Machine-learning estimates, not calculations

magnesium oxide (MgO), F_O-Be_Mg complex | estimated HSE06 | pair binding energy for (Be_Mg–F_O)⁺ formed from Be_Mg⁰ + F_O⁺ (isolated defects minus complex): 0.49 eV
4H-SiC, N interstitial next to Mn incorporated on the C sublattice | estimated HSE06 | pair binding energy for (Mn_C–N_i)⁺ formed from Mn_C⁺ + N_i⁰ (isolated defects minus complex): 1.34 eV
monoclinic zirconium dioxide (P21/c), F_i-Cd_Zr complex | estimated HSE06 | pair binding energy for (Cd_Zr–F_i)⁰ formed from Cd_Zr⁰ + F_i⁰ (isolated defects minus complex): 1.16 eV
2H-molybdenum disulphide, Ga_Mo-C_S complex | surrogate HSE06 | pair binding energy for E_F at the CBM (isolated defects minus complex): -0.59 eV
gallium arsenide (GaAs), N_i-Te_As complex | ML-predicted HSE06 | pair binding energy for neutral defects (isolated defects minus complex): 1.22 eV
zinc oxide (ZnO), Mn_Zn-Al_Zn complex | surrogate HSE06 | pair binding energy for neutral defects (isolated defects minus complex): 0.08 eV
zircon-type ZrSiO4, Ga_Si-Ca_Zr complex | estimated HSE06 | pair binding energy for neutral defects (isolated defects minus complex): 0.49 eV
sinoite (disilicon dinitride oxide), Si_i-Ba_Si complex | ML-HSE06 | pair binding energy for (Ba_Si–Si_i)⁺ formed from Ba_Si⁻ + Si_i²⁺ (isolated defects minus complex): 3.47 eV